crystal, space group, method, shear modulus G [GPa]
K5Pd2, R-3m, ML-r2SCAN+rVV10, 4.3